Estimates, from a fitted model

Each compound, then its ML-estimated direct gap [eV]
PbSn2.22In3.78Te10 0.82
Ti0.54Zn0.46N 3.31
GeSBi (P4/nmm) 0.61
CrAgSe1.97S0.03 0.84
NaFe2O4 1.46
Al3CoPSe8 1.65
Ge0.77Fe0.23Te 0.23
Ho2Te3 (holmium(III) telluride) 0.86
Sr2CaSbN 1.09
AgKGa2S4 3.08
Ca3AlB3N6 4.35